Neural-network predictions (not simulated directly)

ML-r2SCAN with HSE06 band edges run on LaB3O6 (P2_1/c), Er dopant on a La site, defect formation energy minimized over growth conditions (remark: further charges may be stable) finished: formation energy with Fermi level at valence band top (charge 0) = 0.77 eV
ML-r2SCAN meta-GGA run on MnSiN2 (Pna2_1) finished: largest shear thickness coupling k2 = 2.6 %